These calculated values have been blurred a little, so none is exact

We ran approximate HSE06 on a complex of the Sn-on-Hf substitution and Mg at a site normally held by Hf at nearest-neighbour separation in m-HfO2 and found that its binding energy, neutral complex from neutral partners is -0.14 eV.
When one C atom in place of a host Si atom paired with N at a site normally held by Si at nearest-neighbour distance in silicon is calculated with approximate HSE06, the binding energy for all-neutral constituents is 0.36 eV.